Learned estimates of DFT results (not first-principles results)

crystal, space group, system, theory, remark, result
rhombohedral Sc2Te3, No. 166, (0001) surface plane, ML-r2SCAN+rVV10, -, surface energy σ 0.1 J/m2
W3MnB3, Cmcm, "W migration by the interstitial mechanism, path: the easiest", ML-r2SCAN on a learned potential's paths, -, migration barrier 1.1 eV
NiRhTi2, Pmc21, (102) surface, ML-RPBE, -, *CO adsorption energy ΔE from RPBE -1.8 eV
Bi2TiO5, P4mm, -, ML-DFT (r2SCAN), -, total (electronic + ionic) dielectric constant 42
orthorhombic Bi6Sn9Ca2Sr3, No. 65, -, ML-DFT (r2SCAN), -, formation enthalpy -0.4 eV per atom
Zr24P8H, P2, -, ML-hybrid DFT (HSE06), -, predicted bandgap 0.0 eV
tetragonal GaSr2BaO4F, No. 140, "neutral Sr vacancy, Sr-rich conditions", ML-DFT (r2SCAN), -, defect formation energy 8.8 eV
orthorhombic SiSe2, No. 72, P dopant on a Si site, ML-hybrid DFT (HSE06), further charges may be stable, (0/1-) thermodynamic transition level above the valence band edge 1.7 eV
rhombohedral La2O3, No. 167, -, ML-DFT (r2SCAN), without LO-TO splitting, highest optical phonon frequency at Γ 513 cm-1
junction between AlAs0.25P0.75 and In0.875Ga0.125As0.1875P0.8125 grown on InP(001), -, -, ML-HSE06 with spin–orbit coupling, this method failed a lab check, conduction-band edge of the second layer above that of the first layer -0.1 eV
orthorhombic ZnCu2Rh3, No. 65, -, ML-DFT (r2SCAN), -, modulus of rigidity (G) 72 GPa
amorphous Ca19Ga5Se76, -, -, ML-DFT (r2SCAN), a learned potential made the glass, DC dielectric constant 12
CuPd(110) on Al2O3(100) (β-gallia structure), -, -, ML-r2SCAN+rVV10, this method failed a lab check, reversible work per unit area to separate the interface into two free surfaces 0.8 J/m2
hexagonal IrSr, No. 194, (10-14) surface plane, ML-DFT (r2SCAN), -, electron work function 2.8 eV
VCoSi on c-BN(110), -, -, ML-r2SCAN with HSE06 band edges, this method failed a lab check, electron barrier height 3.0 eV
a-Sn44Si8Se48 (at.%), -, -, an ML model of a learned potential, -, mass density (ρ) 4.9 g/cm^3
TiSi2(111) (Fddd)/Nd2S3(101) (Pnma) Schottky contact, -, -, ML-r2SCAN+rVV10 with HSE06 band edges, this method failed a lab check; 4f levels left out, electron barrier height 0.0 eV
orthorhombic In3Ti8Zr4N15, No. 71, -, ML-r2SCAN+D4, -, bulk modulus 198 GPa
ZnMo2O4, Fd-3m, (110) surface, ML-r2SCAN+U, -, E_vac − E_VBM 4.4 eV
a-(Bi2O3)0.72(Sc2O3)0.28, -, -, ML-r2SCAN+rVV10, a learned potential made the glass, elastic modulus 55 GPa
Mg3Ga6V, Cmcm, -, ML-DFT (r2SCAN), -, bulk modulus 67 GPa
tetragonal Nb2Sc4ZrHf2YSi6, No. 127, -, ML-DFT (r2SCAN), -, modulus of rigidity (G) 79 GPa
tetragonal Be17Ag2S18, No. 113, -, ML-DFT (r2SCAN), -, total (electronic + ionic) dielectric constant 8
tetragonal GaBeLiAs2, No. 115, As vacancy, ML-DD-RSH-CAM, further charges may be stable, (0/1-) thermodynamic transition level above the valence band edge 1.0 eV
V2B3(010) (Cmcm)/LaAlO3(0001) (R-3c) Schottky contact, -, -, ML-r2SCAN+rVV10 with HSE06 band edges, this method failed a lab check, electron barrier height 1.1 eV
a-(WO3)0.653(MgO)0.184(SnO2)0.143(Al2O3)0.02, -, -, ML-r2SCAN with HSE06's shift, a learned potential made the glass; this method failed a lab check, predicted Tauc gap energy E_T 4.2 eV
a-Mg0.71W0.29O1.053N0.351, -, -, ML-r2SCAN+rVV10, a learned potential made the glass, mass density (ρ) 5.0 g/cm^3
amorphous Si74Al26 oxynitride with 5% N, -, -, ML-r2SCAN with HSE06's shift, a learned potential made the glass; this method failed a lab check, predicted Tauc gap energy E_T 6.5 eV
tetragonal CdLi2SiSe4, No. 121, "La dopant on a Se site, Δμ at the growth limit of lowest defect ΔH_f", ML-r2SCAN+rVV10 with HSE06 band edges, further charges may be stable, E_form (E_F at midgap) 3.6 eV
"film of MnPt(110) (P4/mmm) on CuGaSe2(101) (I-42d), fit 2", -, -, ML-r2SCAN+rVV10, this method failed a lab check, work per unit area to separate the interface into two free surfaces 1.7 J/m2
Nd3Eu3Ta2O14, P21, "interstitial Cu, in the growth that favours it most", ML-r2SCAN with HSE06 band edges, further charges may be stable, E_form (E_F at midgap) 1.6 eV
Zn4LaO5, P4/nmm, -, ML-DFT (r2SCAN), -, formation enthalpy -1.9 eV per atom